# Neural-network predictions for possibly hypothetical materials

LaRhPdAs2 (space group I-4m2, #119) | ML-r²SCAN, quasi-harmonic to first order | direction-averaged linear expansion coefficient α_L(300 K) computed with the r2SCAN functional 13 ppm/°C
Y2NiSn (space group Amm2, #38) | ML-r²SCAN, quasi-harmonic to first order | direction-averaged linear expansion coefficient α_L(300 K) computed with the r2SCAN functional 12 ppm/°C
BaZn4O8 (space group R-3m, #166) | ML-r²SCAN+U | mean linear CTE at 300 K 10 ppm/°C
ordered In0.25Al0.75P (space group P-43m, #215) | ML-r²SCAN+rVV10 | mean linear CTE at 300 K 4 ppm/°C
ZnAl2SiN4 (space group Pmn21) | ML-r²SCAN+rVV10, quasi-harmonic to first order | direction-averaged linear expansion coefficient α_L(300 K) computed with the r2SCAN functional 3 ppm/°C
Y4CoNi2Bi2Rh2 (space group F-43m, #216) | ML-r²SCAN, quasi-harmonic to first order | direction-averaged linear expansion coefficient α_L(300 K) computed with the r2SCAN functional 12 ppm/°C
Ga7BSb8 (space group F-43m, #216) | ML-r²SCAN+rVV10 | mean linear CTE at 300 K 6 ppm/°C
NiPt3O6 (space group Immm, #71) | ML-r²SCAN, quasi-harmonic to first order | direction-averaged linear expansion coefficient α_L(300 K) computed with the r2SCAN functional 6 ppm/°C
Ni3In2Te2 (space group R-3m, #166) | ML-r2SCAN | mean linear CTE at 300 K 17 ppm/°C
V2CH2 (space group P63cm, #185) | ML-r2SCAN | mean linear CTE at 300 K 7 ppm/°C
Zr8Ge2C7 (space group P-3m1, #164) | ML-r²SCAN, quasi-harmonic to first order | direction-averaged linear expansion coefficient α_L(300 K) computed with the r2SCAN functional 7 ppm/°C
Tb5Al7Ga6Ni2Pd (space group Im-3m) | ML-r²SCAN, quasi-harmonic to first order | direction-averaged linear expansion coefficient α_L(300 K) computed with the r2SCAN functional 13 ppm/°C